Estimates, from a fitted model

# ML-estimated refractive index; ML-estimated high-frequency dielectric constant; ML-estimated bandgap [eV]; ML-estimated bulk modulus K [GPa]; ML-estimated thermal conductivity κ [W/(m K)]
Sr₂MgBaSi₂O₈: 1.76 3.1 6.9 110 2.4
YAg₀.₂H₀.₈O₂: 1.90 3.7 4.2 110 2.0
Cs₃SbS₃ (R3c): 2.00 3.8 2.9 14 0.51
Rb₂CuLi₂C₄N₄O: 1.63 2.7 2.8 21 1.4
Sr₂CoCl₆ (P2₁/c): 1.73 3.1 3.8 31 1.1
WAgAsO₄: 2.23 4.8 2.8 45 1.0
CaGe₂(FeO₄)₂: 1.92 3.7 2.5 110 3.5
Na₃Rb₃Al₂F₁₂ (Ia-3d): 1.38 1.9 9.9 45 1.6
RbSr₃Y₇Mo₂S₂₀: 2.52 5.9 1.7 49 1.1
Rb2Sr2S3O12: 1.56 2.5 7.4 38 1.1
MgNi₃Br₈: 2.06 4.0 2.9 21 2.0
CuMoO₃: 3.29 11 0.78 130 3.3
Mn₃Ga₂Ge₃O₁₂: 1.93 3.7 3.5 170 3.9
CdPH₄F₃: 1.58 2.6 5.7 21 1.3
Yb₄Ti₃O₁₂: 2.16 4.6 3.8 190 3.1
K₃Na₃Al₂Br₁₂: 1.64 2.7 5.2 14 0.50